These calculated values have been blurred a little, so none is exact

approximate HSE06 predicts that the complex formed by aluminum-site hafnium and aluminum-site carbon in alpha-Al2O3 (remark: C_Al–Hf_Al(0) has rearranged away from the named sites) has a binding energy (positive if they attract) (between neutral defects) of 3.43 eV.

approximate HSE06 gives the complex formed by carbon-site oxygen and silicon-site boron in 4H-SiC a binding energy (positive if they attract) (B_Si(-1) + O_C(+1) → B_Si–O_C(0)) of 1.68 eV.